{"compound": "TiS2(0001)/PtS(112) stack", "method": "ML-r²SCAN+rVV10", "remark": "this method failed a lab check", "work of separation per unit area [J/m2]": 0.66}
{"compound": "Sr3SnO(110)/Cu2GeS3(010) stack", "method": "ML-r²SCAN+rVV10", "remark": "this method failed a lab check", "work of separation per unit area [J/m2]": 1.43}